In place of calculations or measurements, all entries below give a machine-learned model's estimate of what the named method would yield. Some random noise has been added.

The ML-HSE06 result for the pair binding energy (energy of the isolated neutral defects minus that of the neutral pair) of the first-neighbour pair formed by Ni substituting for W and a single Co interstitial in bulk 2H-WSe2 is 2.4 eV.
If you need the binding energy (separated minus paired, all defects neutral) for the Mn_i defect and a single C interstitial on neighbouring sites in germanium, ML-HSE06 gives 2.6 eV.
In the ML-r2SCAN description of the Li_i defect located at the Si(110)/La2Ni3 boundary (remark: an idealized interface), the interface segregation energy is about -0.6 eV.
Checked the ML-r2SCAN relaxed work of separation (cost per unit area of detaching the film, with the impurity on the more favourable face) for TiN(001) deposited over O at a coverage of 1/3 ML on tungsten carbide-type TaN(10-10) (remark: not checked against measurements) and got 0.63 J/m².
For reference, the ML-HSE06 neutral binding energy (referenced to the two isolated neutral defects, positive if pairing is favoured) for a pair of adjacent defects in bixbyite Sc2O3 comprising Si substituting for O and the V_O defect is about 3.52 eV.
For reference, the ML-r2SCAN segregation energy for substitutional Zn on the Si site at the interface that Si(110) forms with Mo3Ge (remark: an idealized interface) is -1.5 eV.
Note that the ML-HSE06 interstitial-to-cluster binding energy for S at an interstitial site bound to a cluster of three Ga substituted next to a vacancy in Si (Fd-3m) (remark: all defects neutral) is 6.2 eV.
ML-HSE06 neutral-pair binding energy (positive when the pair is more stable than its separate neutral parts) for the first-neighbour pair formed by vanadium substituting for Ga and the W interstitial in GaSb: 1.7 eV.
In the case of Fe at an interstitial site and Ag on the Mg sublattice side by side in rock-salt MgO (remark: all defects neutral), the defect-defect binding energy from ML-HSE06 is 5.0 eV.
The predicted minimum segregation energy (interface minus semiconductor interior, at the most favourable site) for the Sc interstitial at the interface that Si(110) forms with Ta (remark: an idealized interface), using ML-r2SCAN, is -2.1 eV.
The short answer is that the ML-r2SCAN+rVV10 work of separation after relaxation for Ag(111) on delafossite-type PtCoO2(01-12) with B at an areal density of 10.4 nm^-2 where the two meet (remark: this method has passed no lab check, and failed one on pairs that react) is 0.76 J/m2.
For the complex formed when an interstitial Zn atom joins a vacancy with two S on neighbouring lattice sites in Ge (Fd-3m), the neutral-interstitial binding energy expected from ML-HSE06 is 3.42 eV.
The binding energy (drop in energy from two distant neutral defects to one neutral pair) obtained with ML-HSE06 for Pt occupying one Ge site and one N atom in an interstitial position in adjacent positions in the germanium lattice is 1.1 eV.
Checked the ML-HSE06 neutral binding energy (referenced to the two isolated neutral defects, positive if pairing is favoured) for a pair of adjacent defects in silicon comprising interstitial Cl and the S interstitial and got about 0.2 eV.
Density functional theory with ML-r2SCAN puts the interfacial segregation energy (energy at the preferred interface site, taking the semiconductor interior as zero) for the C-on-Si substitution at the Tm/SiGe(110) interface (remark: an idealized interface) at -1.31 eV.
